{"compound": "TiTaCuZn", "space_group": "P4mm", "method": "ML-r2SCAN meta-GGA", "unscreened Drude plasma energy [eV]": 4.52}
{"compound": "TaTiBa2Pd2Al2", "space_group": "P-4m2", "method": "ML-r2SCAN meta-GGA", "unscreened Drude plasma energy [eV]": 2.52}
{"compound": "GdPd", "space_group": "P4/nmm", "method": "ML-r2SCAN+rVV10", "unscreened Drude plasma energy [eV]": 4.72}
{"compound": "CeNi2Si", "space_group": "P6_3/mmc", "method": "ML-r2SCAN meta-GGA", "unscreened Drude plasma energy [eV]": 3.32}
{"compound": "Zn2Rh3Ge", "space_group": "Fd-3m", "method": "ML-r2SCAN meta-GGA", "unscreened Drude plasma energy [eV]": 4.69}
{"compound": "Sc6MnSb2", "space_group": "P-62m", "method": "ML-r2SCAN meta-GGA", "unscreened Drude plasma energy [eV]": 1.72}
{"compound": "ScZr2As2", "space_group": "P4/mbm", "method": "ML-r2SCAN meta-GGA", "unscreened Drude plasma energy [eV]": 2.26}
{"compound": "TiPtZn2", "space_group": "F-43m", "method": "ML-r2SCAN meta-GGA", "unscreened Drude plasma energy [eV]": 2.26}
{"compound": "SrLa2Zn6", "space_group": "P6/mmm", "method": "ML-r2SCAN meta-GGA", "unscreened Drude plasma energy [eV]": 3.83}
{"compound": "Sc2GaGe", "space_group": "P21/m", "method": "ML-r2SCAN meta-GGA", "unscreened Drude plasma energy [eV]": 3.59}
{"compound": "LaAlZn6", "space_group": "P4/mmm", "method": "ML-r2SCAN meta-GGA", "unscreened Drude plasma energy [eV]": 5.39}
{"compound": "Ni5Pd4Pt", "space_group": "P4/mmm", "method": "ML-r2SCAN meta-GGA", "unscreened Drude plasma energy [eV]": 6.43}
{"compound": "Tb2MgPt2", "space_group": "P4/mbm", "method": "ML-r2SCAN meta-GGA", "unscreened Drude plasma energy [eV]": 3.91}
{"compound": "SAuZn", "space_group": "P-6m2", "method": "ML-r2SCAN meta-GGA", "unscreened Drude plasma energy [eV]": 4.58}
{"compound": "Y4MgTa8GaW", "space_group": "Pmmm", "method": "ML-r2SCAN meta-GGA", "unscreened Drude plasma energy [eV]": 3.04}
{"compound": "Au3Rh9In3Si2", "space_group": "P-62m", "method": "ML-r2SCAN meta-GGA", "unscreened Drude plasma energy [eV]": 3.39}
{"compound": "Fe2Hg", "space_group": "Immm", "method": "ML-r2SCAN meta-GGA", "unscreened Drude plasma energy [eV]": 5.92}
{"compound": "La2RhZn7", "space_group": "P-4m2", "method": "ML-r2SCAN meta-GGA", "unscreened Drude plasma energy [eV]": 4.27}
{"compound": "SrPd2Al2", "space_group": "I4/mmm", "method": "ML-r2SCAN meta-GGA", "unscreened Drude plasma energy [eV]": 5.76}
{"compound": "Pd2Cu3Sn3", "space_group": "Fm-3m", "method": "ML-r2SCAN meta-GGA", "unscreened Drude plasma energy [eV]": 6.27}
{"compound": "CaZrRuPd", "space_group": "F-43m", "method": "ML-r2SCAN meta-GGA", "unscreened Drude plasma energy [eV]": 3.30}
{"compound": "Sc2CoZn", "space_group": "Fm-3m", "method": "ML-r2SCAN meta-GGA", "unscreened Drude plasma energy [eV]": 3.99}
{"compound": "Ca3Ta2Al5CrCd", "space_group": "P-43m", "method": "ML-r2SCAN meta-GGA", "unscreened Drude plasma energy [eV]": 2.77}
{"compound": "Bi2SbSe5", "space_group": "P2/c", "method": "ML-r2SCAN+rVV10", "unscreened Drude plasma energy [eV]": 1.67}